Neural-network predictions for possibly hypothetical materials (not simulated directly):

When V_Ga^0 in silver selenogallate in I-42d, No. 122 (Ga-rich) is calculated with ML-r²SCAN, the change of net moment is 0.78 μB. We ran ML-r2SCAN+SOC on CsLiTiO3 in Cmcm, No. 63 and found that its conduction spin splitting coefficient α is 0.0000 eV Å. We ran ML-r²SCAN on ErCrIr in Pnma and found that its elastic constant (C13) is 98 GPa. When HfTa4Ge3 in P-4m2, No. 115 is calculated with ML-r²SCAN, the reflectance (dip in reflectance) is 47.0 %. We ran ML-r2SCAN+rVV10 on BeMgSeS in Cc and found that its cohesive energy is 4.15 eV/atom. When NaPt5Be4 in P4/mmm is calculated with ML-r²SCAN, the reflectance (550 nm) is 57.6 %. When Sc4FeCo3 in I4/mmm, No. 139 is calculated with ML-r²SCAN, the reflectance (dip in reflectance) is 44.2 %. We ran ML-r2SCAN shifted to the HSE06 gap on Ba5Au2O8 in I4/mmm, No. 139 and found that its refractive index at 589 nm is 2.17. We ran ML-r²SCAN on CaAg2 in I4/mmm, No. 139 and found that its net moment is 0.000 μB/atom. When Te2SeO7 in Pmn2_1, No. 31 is calculated with ML-r2SCAN+rVV10, the estimated least direct gap with spin-orbit coupling is 3.69 eV. When Hf6PtAu in Pm-3, No. 200 is calculated with ML-r²SCAN, the longitudinal sound speed is 3.76 km/s. When CaTi4Sn3O12 in R-3, No. 148 is calculated with ML-r²SCAN, the strongest infrared line is 412 cm-1. We ran ML-r2SCAN+rVV10 on Sr3Y8Al3PSe13 in P2/m, No. 10 and found that its mean interband ε2 from 800 to 2500 nm is 10.3. We ran ML-r²SCAN on Li3SiF7 in Cm, No. 8 and found that its gap slope with pressure is 104 meV/GPa. We ran ML-r²SCAN on Na2Al2TeS3 in C2, No. 5 and found that its electron density of states mass is 0.32 m_e. When the GaAs1−xSbx (x = 0.3125)/InxAl1−xAs (x = 0.1875) heterojunction grown on GaSb(001) is calculated with ML-HSE06+SOC, the estimated first layer's gap is 0.241 eV.